Estimates, from a fitted model

% P4_2/mnm MgNa2O7P2: ML-estimated static dielectric constant ε(0) = 6.0

% Fd-3m AgKMoO4: ML-estimated static dielectric constant ε(0) = 6.5